Machine-learning estimates, not calculations

With ML-estimated r2SCAN+rVV10, we obtain for fcc Al (111) grown on bcc Ta (100) a work of separation of 3.8 J/m².

With ML-estimated r2SCAN+rVV10, we obtain for P-3m1 SrMg2Bi2(0001) on P63mc CdSe(0001)A a work of separation of 1 J/m².

With ML-estimated r2SCAN+rVV10, we obtain for Pm-3n Nb3Pt(110) on Fd-3m LiZn(110) a work of separation of 3.1 J/m².

Calculations on cubic InP (110) grown on hexagonal Li3As (10-11) with ML-estimated r2SCAN+rVV10 yield a work of separation of 0.9 J/m².

With ML-estimated r2SCAN+rVV10, we obtain for monoclinic TaAs2 (10-1) grown on orthorhombic Nb2B3 (111) a work of separation of 1.9 J/m².

Calculations on a film of V (110) on SrVO3 (110) with ML-estimated r2SCAN+rVV10 (remark: this method has passed no lab check, and failed one on pairs that react) yield a work of separation of 3.1 J/m².

Calculations on layered antiperovskite Na4OI2 (001) grown on stannite Cu2CdSnTe4 (001) with ML-estimated r2SCAN+rVV10 yield a work of separation of 0.3 J/m².

Calculations on orthorhombic Mo2C (101) grown on hexagonal NbN (10-10) with ML-estimated r2SCAN+rVV10 yield a work of separation of 3.4 J/m².

Calculations on CsCl-type SmRh (100) grown on perovskite CaSnO3 (010) with ML-estimated r2SCAN+rVV10 (remark: this method failed a lab check: work of separation) yield a work of separation of 3.3 J/m².

Calculations on Fddd TiGe2(010) on P63/mmc C(0001) with ML-estimated r2SCAN+rVV10 yield a work of separation of 0.4 J/m².

Calculations on γ′-Cu3Al (001) grown on orthorhombic BaCO3 (001) with ML-estimated r2SCAN+rVV10 (remark: this method failed a lab check: work of separation) yield a work of separation of 0.5 J/m².

With ML-estimated r2SCAN+rVV10, we obtain for monoclinic V2Se9 (110) grown on rhombohedral LaCuO2 (01-12) a work of separation of 0.5 J/m².

With ML-estimated r2SCAN+rVV10, we obtain for FeB-type ZrGe (001) grown on cubic SrTl (100) a work of separation of 1.5 J/m².

Calculations on chalcopyrite-type CuPN2 (100) grown on trigonal CaMg2As2 (0001) with ML-estimated r2SCAN+rVV10 yield a work of separation of 2.4 J/m².

With ML-estimated r2SCAN+rVV10, we obtain for MoSi2-type TaNi2 (001) grown on C-type Pr2O3 (100) (remark: this method failed a lab check: work of separation) a work of separation of 1.6 J/m².

With ML-estimated r2SCAN+rVV10, we obtain for 1T-PtTe2 (0001) grown on cubic FeCo (110) a work of separation of 1.9 J/m².

With ML-estimated r2SCAN+rVV10, we obtain for cubic ScS (100) grown on cubic Si (100) (remark: this method failed a lab check: work of separation) a work of separation of 2 J/m².

With ML-estimated r2SCAN+rVV10, we obtain for cubic MgPd (110) grown on rhombohedral RbNdSe2 (10-14) (remark: this method failed a lab check: work of separation) a work of separation of 0.9 J/m².

Calculations on AlB2-type YSi2 (10-11) grown on fcc Al (111) with ML-estimated r2SCAN+rVV10 yield a work of separation of 1.4 J/m².

With ML-estimated r2SCAN+rVV10, we obtain for cubic CaS (100) grown on tetragonal CdSiAs2 (110) a work of separation of 0.5 J/m².

With ML-estimated r2SCAN+rVV10, we obtain for Al3Sc(111) on Mo-ended SrMoO3(001) (cubic perovskite structure) (remark: this method has passed no lab check, and failed one on pairs that react) a work of separation of 2.2 J/m².

With ML-estimated r2SCAN+rVV10, we obtain for Im-3m Na(110) on Pnma IrSi(010) a work of separation of 1.7 J/m².

With ML-estimated r2SCAN+rVV10, we obtain for Pm-3m CoAl(100) on I-43d Y2C3(110) a work of separation of 3.5 J/m².

With ML-estimated r2SCAN+rVV10, we obtain for cubic ZrMo2 (111) grown on monoclinic HfSe3 (001) (remark: this method failed a lab check: work of separation) a work of separation of 2.7 J/m².